a-SiO2/(Sr,Tl)Ox/a-HfO2 (Sr:Tl = 75:25 in the interlayer) / ML-r2SCAN (remark: a learned potential made the glass; this method failed a lab check; the HfO2 is largely crystalline) / shift in threshold voltage -1.190 V
amorphous SiO2/HfO2 with an oxide layer of 75% Al and 25% Tl / ML-r2SCAN (remark: a learned potential made the glass; this method failed a lab check; the HfO2 is largely crystalline) / shift in threshold voltage -0.313 V
amorphous SiO2/HfO2 with an oxide layer of 75% Al and 25% Y / ML-r2SCAN (remark: a learned potential made the glass; this method failed a lab check; the HfO2 is largely crystalline) / shift in threshold voltage -0.021 V
amorphous SiO2/HfO2 with an oxide layer of 75% Po and 25% In / ML-r2SCAN (remark: a learned potential made the glass; this method failed a lab check; the HfO2 is largely crystalline) / shift in threshold voltage -0.718 V
amorphous SiO2/HfO2 with an oxide layer of 50% Ac and 50% Ce / ML-r2SCAN (remark: a learned potential made the glass; this method failed a lab check; the HfO2 is largely crystalline) / shift in threshold voltage -0.540 V
amorphous SiO2/HfO2 with an oxide layer of 50% Cs and 50% Hg / ML-r2SCAN (remark: a learned potential made the glass; this method failed a lab check; the HfO2 is largely crystalline) / shift in threshold voltage -1.664 V
a-SiO2/(Ac,Ba)Ox/a-HfO2 (Ac:Ba = 75:25 in the interlayer) / ML-r2SCAN (remark: a learned potential made the glass; this method failed a lab check; the HfO2 is largely crystalline) / shift in threshold voltage -0.826 V
amorphous SiO2/HfO2 with a mixed-oxide dipole layer (50% Ag, 50% Y, 10.9×10¹⁴ cations/cm²) / ML-r2SCAN (remark: a learned potential made the glass; this method failed a lab check; the HfO2 is largely crystalline) / shift in threshold voltage -0.855 V